crystal; symmetry; system; functional; remark; result
a-Hf0.68La0.17Lu0.15O1.84; -; -; ML-r2SCAN+rVV10; a learned potential made the glass; density 8.81 g/cc
Te2AsAuS5O2; #15; -; ML-r2SCAN+rVV10; without LO-TO splitting; maximum zone-center phonon frequency (no LO-TO splitting) 813 cm^-1
MoCa2NaF8; #65; -; ML-r2SCAN+U; -; ΔH_f -3.55 eV/atom
GaSb/InAs0.375P0.625 heterostructure, strained to GaAs (001); -; -; ML-HSE06+SOC; this method failed a lab check; valence band offset of GaSb with respect to InAs0.375P0.625 1.13 eV
ML MoS2/TiC(100); -; -; ML-r2SCAN+rVV10; -; W_ad (unrelaxed) 0.47 J/m2
W3Te2Se4; P-6m2; Te on W's site; ML-r2SCAN+rVV10 with HSE06 band edges; further charges may be stable; (0/−) acceptor level above the valence band 0.86 eV
Zr3Sc2Ir2O13; P-1; -; ML-DFT-r2SCAN; -; shear elastic modulus 84 GPa
TiZnO3; #161; (11-20)-oriented surface, from the bulk band edges; ML-DFT-HSE06; -; VBM depth below vacuum 7.97 eV
VTl3O5; #129; vanadium on the Tl site; ML-DD-RSH-CAM; further charges may be stable; (+/0) donor level above the valence band 2.55 eV
GaAs0.3125Sb0.6875/Al0.1875Ga0.8125As heterostructure, strained to InAs (001); -; -; ML-HSE06+SOC; this method failed a lab check; valence band offset of GaAs0.3125Sb0.6875 with respect to Al0.1875Ga0.8125As 0.28 eV
GaCaSr2; #123; (001)-oriented surface; ML-DFT-PBEsol; -; electron work function 2.92 eV
Mo3Ru/ZrO2 stack, with 4.5 interfacial O atoms per nm²; -; -; ML-DFT-r2SCAN; "a learned potential made the glass; this method failed a lab check"; Φ_m,eff 4.38 eV
AlCo4Fe3; #127; neutral Co vacancy, under cobalt-rich conditions; ML-DFT-r2SCAN; -; E_f 1.99 eV
TlClO4·H2O; #15; -; ML-DFT-r2SCAN; without LO-TO splitting; maximum zone-center phonon frequency (no LO-TO splitting) 3775 cm^-1
MoHf3N6; #189; neutral N vacancy, under nitrogen-rich conditions; ML-DFT-r2SCAN; -; E_f 1.12 eV
a-Te0.79Si0.15In0.06; -; -; ML-r2SCAN+rVV10; a learned potential made the glass; formation energy per atom 0.01 eV/atom